- Ge4H12Co2N2O8P2 in P-1: ML-r2SCAN+U+rVV10 shifted to the HSE06 gap static electronic birefringence 0.046
- Cs6Tl2YTe4F23 in P-1, no. 2: ML-r2SCAN+rVV10 shifted to the HSE06 gap static electronic birefringence 0.093